# Output of a DFT surrogate for known or invented materials

## MgCoTe2 (R3m)
ML-r²SCAN+rVV10 and r²SCAN results
largest effective e_31 of a substrate-clamped film: 0.109 C/m²

## Bi₂In₇TaO₉ (Cmc2₁)
ML-r²SCAN results
largest effective e_31 of a substrate-clamped film: 0.47 C/m²

## YLaS₂F₂ (P4mm)
ML-r²SCAN results
largest effective e_31 of a substrate-clamped film: 0.192 C/m²

## ordered AgIn₀.₅Ga₀.₅O₂ (I4̄)
ML-r²SCAN results
largest effective e_31 of a substrate-clamped film: 0.85 C/m²

## MgCdZn2Se4 (I-42m)
ML-r²SCAN+rVV10 and r²SCAN results
largest effective e_31 of a substrate-clamped film: 0.159 C/m²

## TiLi₄Te₄ (I4̄2m)
ML-r²SCAN+rVV10 and r²SCAN results
largest effective e_31 of a substrate-clamped film: 0.157 C/m²

## HgLaAl3O7 (Cmm2)
ML-r²SCAN results
largest effective e_31 of a substrate-clamped film: 0.90 C/m²

## Ag₂SiF₆ (P6̄2m)
ML-r²SCAN results
largest effective e_31 of a substrate-clamped film: 0.55 C/m²